- PdSn4 on an AlN (10-10) substrate: ML-r2SCAN γ_int 1.88 J m⁻²
- Ge/AlAs1−xPx (x = 0.4375) heterostructure, pseudomorphic on GaAs(001): ML-HSE06+SOC (remark: this method failed a lab check) valence-band offset (Ge minus AlAs0.5625P0.4375) 1.38 eV
- RhRuPt2 (Pmmm, #47): ML-r2SCAN incompressibility 284 GPa
- CuIrAsTe2 (R3m, #160), (01-12) surface: ML-r2SCAN surface energy σ 0.47 J m⁻²
- ML ZrSe3 contacted by Ag (110): ML-r²SCAN+rVV10 with HSE06 band edges (remark: this method failed a lab check) n-type SBH 0.32 eV
- Im-3m Ra(110) on P63/mmc Mg(0001): ML-r²SCAN+rVV10 (remark: this method failed a lab check) interfacial work of separation 0.87 J m⁻²
- RbBa4Np3O (I4/mcm, #140): ML-evGW0 predicted energy band gap 0.43 eV
- PtGeS3 (C2/m, #12): ML-HSE06 predicted energy band gap 2.15 eV
- Fe11O16 (P63mc, #186): ML-r2SCAN lattice contribution to the thermal conductivity at room temperature (directional average, single isotope per element, r2SCAN + BTE) 4.8 W/m-K
- AlP1−xSbx (x = 0.375)/In0.25Al0.75As0.4375Sb0.5625 heterostructure, pseudomorphic on GaAs(001): ML-HSE06+SOC (remark: this method failed a lab check) conduction-band offset (In0.25Al0.75As0.4375Sb0.5625 minus AlP0.625Sb0.375) 0.14 eV
- crystalline Ti3ScN4/a-ZrO2 interface, with 2 interfacial O atoms per nm²: ML-r2SCAN (remark: a learned potential made the glass; this method failed a lab check) effective gate work function φ_m,eff 4.04 eV
- BaSrLu4Cu2O10 (Pmc21): ML-r2SCAN m_e* 17.1 m_0
- SnTaCrO6 (P-31c, #163): ML-r2SCAN incompressibility 216 GPa
- LaScO3/Ba0.5Sr0.5TiO3 on PbTiO3(001): an ML model of a dielectric-dependent hybrid+SOC (remark: this method failed a lab check) conduction-band offset (Ba0.5Sr0.5TiO3 minus LaScO3) -2.74 eV
- Ag2F (10-10) (P-3m1)/V2GaC (0001) (P63/mmc) interface: ML-r²SCAN+rVV10 (remark: this method failed a lab check) interfacial work of separation 3.55 J m⁻²
- amorphous Si70Y17Al13 oxide: an ML model of a learned potential mass density (ρ) 2.74 g cm⁻³
- Hf2Mg3Zr4O15 (Pc, #7), (101) surface: an ML model of the study of adsorption in HSE06+D4 (starting from r²SCAN's structures) ΔE_ads of F (HSE06-D4) 0.66 eV
- As5Ir4Ni (C2/m): ML-r2SCAN predicted energy band gap 0.00 eV
- SrZr0.5Hf0.5O3/Ba0.5Sr0.5Hf0.5Ge0.5O3 on Ba0.5Ca0.5Sn0.75Ti0.25O3(001): an ML model of a dielectric-dependent hybrid+SOC (remark: this method failed a lab check) valence-band offset (SrZr0.5Hf0.5O3 minus Ba0.5Sr0.5Hf0.5Ge0.5O3) -0.09 eV
- ZnO (P63mc), N on O's site: ML-HSE06 (remark: further charges may be stable) (0/-1) thermodynamic transition level above the valence band edge 1.41 eV
- CdxMg1−xTe (x = 0.375)/CdTe heterostructure, pseudomorphic on CdTe(001): ML-HSE06+SOC (remark: this method failed a lab check) valence-band offset (Cd0.375Mg0.625Te minus CdTe) -0.39 eV
- BaAg2O2 (I41/amd, #141), O-site F: ML-r²SCAN with HSE06 band edges (remark: further charges may be stable) (0/-1) thermodynamic transition level above the valence band edge 2.17 eV
- La–Si–B–O glass (17.6 at.% La, 12.7 at.% Si, 7.1 at.% B and 62.5 at.% O): ML-r2SCAN (remark: a learned potential made the glass) ε_s 13.7
- K7LiGa8 (Pa-3): ML-r2SCAN hole effective mass 3.3 m_0